A single Fe ↔ P site swap in Fe4YP2 (Pnnm, #58) (charge: 0) was studied in ML-r²SCAN, where its energy cost of swapping two nearby atoms equals 2.65 eV. Mo and Zr on each other's sites in Zr2TiAlMo2Pt3 (Pm) (charge: 0) was studied in ML-r²SCAN, where its energy cost of swapping two nearby atoms equals 0.74 eV. Within ML-r²SCAN, a single Al ↔ Sb site swap in Zn2Al14Sr7BaSb16 (P63/mmc, #194) (charge: 0) is found to have an energy cost of swapping two nearby atoms of 1.68 eV. A single Er ↔ Ga site swap in Ga4Ni2Er3 (C2/m, #12) (charge: 0) was studied in ML-r²SCAN, where its energy cost of swapping two nearby atoms equals 2.56 eV.